Properties predicted by machine learning for possibly hypothetical materials (not calculations):

Tm3Cu3Bi4 (space group No. 220) was studied in ML-r2SCANh (remark: without LO-TO splitting), where its highest phonon wavenumber at q = 0 (without LO–TO splitting) equals 189 1/cm. Within ML-DFT-r2SCAN, ZrPd4Al5 (space group No. 123) (remark: without LO-TO splitting) is found to have a highest phonon wavenumber at q = 0 (without LO–TO splitting) of 342 1/cm. Cs2BeSb2Te5 (space group Pnma) was studied in ML-HSE06+D3 (remark: without LO-TO splitting), where its highest phonon wavenumber at q = 0 (without LO–TO splitting) equals 503 1/cm. Ga5Ge2 (space group No. 61) was studied in ML-DFT-r2SCAN (remark: without LO-TO splitting), where its highest phonon wavenumber at q = 0 (without LO–TO splitting) equals 248 1/cm. Within ML-DFT-r2SCAN, Li2WOsO6 (space group No. 146) (remark: without LO-TO splitting) is found to have a highest phonon wavenumber at q = 0 (without LO–TO splitting) of 832 1/cm. Within ML-DFT-r2SCAN, Ba2PaN3 (space group No. 12) (remark: without LO-TO splitting) is found to have a highest phonon wavenumber at q = 0 (without LO–TO splitting) of 544 1/cm. MnTa3N4 (space group No. 156) was studied in ML-DFT-r2SCAN (remark: without LO-TO splitting), where its highest phonon wavenumber at q = 0 (without LO–TO splitting) equals 677 1/cm. SrLa3Ni4Ge4 (space group No. 2) was studied in ML-DFT-r2SCAN (remark: without LO-TO splitting), where its highest phonon wavenumber at q = 0 (without LO–TO splitting) equals 243 1/cm. Within ML-DFT-r2SCAN, Y2AlSbO7 (space group No. 74) (remark: without LO-TO splitting) is found to have a highest phonon wavenumber at q = 0 (without LO–TO splitting) of 809 1/cm. Y5TlTe4Pb3Se5 (space group No. 25) was studied in ML-r2SCAN+rVV10 (remark: without LO-TO splitting), where its highest phonon wavenumber at q = 0 (without LO–TO splitting) equals 194 1/cm. Within ML-DFT-r2SCAN, LaAlGaAsSe5 (space group No. 3) (remark: without LO-TO splitting) is found to have a highest phonon wavenumber at q = 0 (without LO–TO splitting) of 388 1/cm. Within ML-DFT-r2SCAN, BaLaInZrO6 (space group No. 4) (remark: without LO-TO splitting) is found to have a highest phonon wavenumber at q = 0 (without LO–TO splitting) of 723 1/cm.